Machine-learning estimates, not calculations

crystal & functional & interfacial work of separation [J/m2] \\
\hline
YZn(110) (Pm-3m)/FeNi3(100) (Pm-3m) & ML-r2SCAN+rVV10 & 3.61 \\
ThTe(110) (Pm-3m)/Co2FeAl(100) (Fm-3m) & ML-r2SCAN+rVV10 & 3.4 \\